45.8ZnO-33.7GeO$_{2}$-16.3P$_{2}$O$_{5}$-4.2Ga$_{2}$O$_{3}$ glass (mol%) by ML-r2SCAN+rVV10 (remark: a learned potential made the glass) → material density 4.08 g cm⁻³